Estimates, from a fitted model

# ML-estimated resistivity [μΩ cm]; ML-estimated volume per atom [Å³]; ML-estimated thermal conductivity [W/(cm K)]
EuAgTl2: 49.7 26.3 0.158
CrLaTl2: 121 24.9 0.054
CeAl1.18Si0.82: 76 22.1 0.0324
C4 Nb1 Sc1 Ta1 Zr1: 53 11.88 0.234
Ge7 V10 (P-31m): 299 14.17 0.050
Sr3N: 27.0 36.8 0.296
Gd1 O1 Rh3: 85 14.69 0.110
ErCo4B (P6/mmm): 43.4 12.32 0.208
W0.4Nb0.6: 9.5 17.06 0.84
VCuMg0.2Cd0.8: 89 15.33 0.090
Na10SrSb0.96In11.04: 83 27.5 0.062
As2 In1 La2: 174 27.8 0.0308
Ba1 Cd2 Li2 Si2: 108 22.5 0.0170
Cd3 Nd1: 29.3 24.1 0.263
LaAl1.46Si0.54: 60 23.6 0.124
Ce3Rh: 273 28.7 0.0126
CuAs: 38.3 16.40 0.216
Pt0.53Ru0.47: 9.2 14.33 0.87
Co4 Lu1 P12: 181 13.98 0.084
Ba2 Dy1 Si2: 191 31.2 0.0121
LaPdP: 121 20.8 0.0348
V0.98Ti0.02: 30.7 13.88 0.320
Cu2 Ge2 Zr1 (I4/mmm): 60 15.32 0.153
Eu1 Fe2 Si2 (I4/mmm): 174 16.43 0.070
Rh4W: 23.1 13.96 0.370
C1 Ge1 Lu2: 57 18.55 0.162
MgNi2P2: 24.2 13.16 0.346
Fe1 P4 Sc3: 160 16.46 0.0479
Al3 Pd1 Se1: 41.1 18.23 0.209
FeSiAu: 90 14.05 0.090
As2 Li1 Sn2: 159 23.3 0.064